The numbers that follow are not calculations or measurements: all are machine-learned estimates of what the specified method would give. Some random noise has been added.

Property: dopant segregation energy (positive if the dopant prefers the semiconductor interior to every interface site); system: a substitutional Sn atom at the interface between GdSi and SiGe (110) (remark: an idealized interface); estimated r2SCAN value: about -0.5 eV.
Estimated binding energy Eb (neutral pair from neutral constituents, > 0 is attractive) for the Ge-N pair (GeCd–NTe) in CdTe (cadmium telluride) (estimated HSE06): about 1.64 eV.
With estimated r2SCAN, the film-substrate work of separation (including relaxation, with the impurity remaining on the surface where it is more stable) for Ag (111) in contact with W2C (111) across an interface containing 6.1 C atoms per square nanometre (remark: not checked against measurements) is 1.17 J m⁻².
Within the estimated r2SCAN approximation, the work of separation for Al (001) in contact with ReB2 (10-10) across an interface containing O at a dose of 9.3e14 cm^-2 (remark: not checked against measurements) takes the value about 2.0 J m⁻².
Evaluating the relaxed separation work (lower of the values for leaving the impurity on the film or on the substrate) for Ni (111) on LaOBr (001) with F impurities at 2.3e14 cm⁻² where the two meet (remark: not checked against measurements) with estimated r2SCAN gives 0.6 J m⁻².
Applied to the vacancy-centred Zn2C2V cluster in diamond-cubic germanium (Fd-3m), estimated HSE06 gives the total binding energy (fully separated minus clustered, neutral charge states throughout) as 1.9 eV.
